# A fitted model's guesses for materials that may not exist

Compound & Symmetry & Method & Stiffness coefficient c11 [GPa] \\
\hline
intermetallic Ca9Ga35SnPd10 & P21 & ML-r2SCAN meta-GGA & 136 \\
GaCrZn2Ca3N7 & P21 & ML-r2SCAN meta-GGA & 203 \\
intermetallic Zr16Ni4SnPt3 & P63mc & ML-r2SCAN meta-GGA & 187 \\
intermetallic YbAuSn & P-62m & ML-r2SCAN meta-GGA & 121 \\